formula & method & Schottky barrier Φ$_{n}$ [eV] \\
\hline
Au(111) on Hf-ended SrHfO3(101) (orthorhombic perovskite structure) & ML-r2SCAN+rVV10 with HSE06 band edges & 3.3 \\
Cu (111)/CdF$_{2}$ (110) interface & ML-r2SCAN+rVV10 with HSE06 band edges & 0.9 \\